Formula & Theory & Remark & Result \\
\hline
interface of HgCdTe (Hg fraction 0.625) with HgMgTe (Hg fraction 0.5625) on a (110) MgSe0.1875Te0.8125 substrate & ML-HSE06 + spin-orbit coupling & this method failed a lab check & conduction band step from Hg0.625Cd0.375Te to Hg0.5625Mg0.4375Te 0.46 eV \\
interface of AlGaAs (Al fraction 0.8125) with GaAsP (P fraction 0.375) on a (110) InAs0.025P0.975 substrate & ML-HSE06 + spin-orbit coupling & this method failed a lab check & conduction band step from Al0.8125Ga0.1875As to GaAs0.625P0.375 -0.57 eV \\